Learned estimates of DFT results for possibly hypothetical materials (not simulated directly).

[ML-HSEsol] Sc7Al8PbSb16 [P1]: predicted bandgap = 0.0 eV
[ML-r2SCAN meta-GGA] GdFeON [Pca2_1], at 300 K: kL (no isotope scattering) = 11 W/(m·K)
[ML-r2SCAN+rVV10 with HSE06 band edges] Ru (0001) on B2O3 (01−11): ΦBn = 3.4 eV
[ML-r2SCAN meta-GGA] Co2W4Ga2C [P4mm]: predicted bandgap = 0.0 eV
[ML-r2SCAN+rVV10] Na2Te (111) with a GaSb (110) overlayer (remark: this method failed a lab check): work of separation W_sep = 0.2 J m⁻²
[ML-r2SCAN+rVV10] non-crystalline 58.8SiO2–14.1Al2O3–23.5TiO2–3.5B2O3 (mol%) (remark: a learned potential made the glass): Young's modulus E = 74 GPa
[ML-r2SCAN+rVV10] C18H6F10 [P-1]: E_f = -0.6 eV atom⁻¹
[ML-r2SCAN meta-GGA] scandium metaphosphate [Cc]: bulk elastic modulus = 50 GPa